# Learned estimates of DFT results (not first-principles results)

Se12H16Cl4N2O6Pb (space group P-1) was studied in ML-HSE06, where its predicted electronic band gap equals 2.45 eV.
A neutral Ba vacancy in Ba2ZrS4 (space group I4/mmm) (Ba-rich) was studied in ML-r2SCAN+rVV10, where its formation enthalpy equals 6.79 eV.
VMoO5F (space group Pc) was studied in ML-r2SCAN+U, where its hole eff. mass equals 3.10 m0.
1L GeS/Re(10-10) was studied in ML-r2SCAN+rVV10, where its ideal work of separation (unrelaxed) equals 3.63 J/m2.
Sc6Fe2Hg (space group Immm) was studied in ML-r2SCAN (remark: without LO-TO splitting), where its maximum zone-center phonon frequency (no LO-TO splitting) equals 276 cm⁻¹.
Within ML-r2SCAN, a neutral W vacancy in WRh3N (space group Pm-3m) (W-rich) is found to have a formation enthalpy of -0.11 eV.
a Co2P contact to 6H-SiC(0001) was studied in ML-r2SCAN, where its energy per unit interface area equals 1.49 J/m2.
Within ML-r2SCAN, non-crystalline aluminum hafnium yttrium oxide (Al0.34Hf0.34Y0.32O1.67) (remark: a learned potential made the glass) is found to have a static dielectric constant of 15.8.
Within ML-r2SCAN+rVV10 with HSE06 band edges, Co(0001) on BaO(001) (rock salt structure) is found to have an n-type SBH of 1.30 eV.
Ni and Ta on each other's sites in NiTa2S4 (space group C2/m) (charge: 0) was studied in ML-r2SCAN, where its defect formation energy E_form of a closely spaced antisite pair equals 2.10 eV.
Within ML-r2SCAN, Mn2Rh4PdBi2 (space group Cmcm) is found to have a bulk elastic modulus of 144 GPa.
Within ML-r2SCAN+rVV10, non-crystalline Hf-Lu-O (cation ratio Hf:Lu = 88:12) (remark: a learned potential made the glass) is found to have a volumetric mass density of 9.49 g/cm^3.
CuPt2CO7 (space group P2/m) was studied in ML-r2SCAN+U, where its predicted electronic band gap equals 0.78 eV.
The (10-10) face of Sn2SiC (space group P63/mmc) was studied in ML-RPBE, where its RPBE adsorption energy of H equals -0.35 eV.
The (10-17) face of Na3Sr2Bi (space group R-3m) was studied in ML-r2SCAN+rVV10, where its work function Φ equals 2.56 eV.
Within ML-r2SCAN, amorphous Sb69Al31 oxide (remark: a learned potential made the glass) is found to have an energy of formation (E_form) of -2.15 eV/atom.